# Estimates from a network trained on simulations for materials that may not exist (not first-principles results)

| Compound | Symmetry | Case | Method | Lattice thermal diffusivity (D_lat) [mm²/s] |
|---|---|---|---|---|
| monoclinic MgSb2Si4O12 | C2 | at 300 kelvin | ML-r2SCAN+U | 1.3 |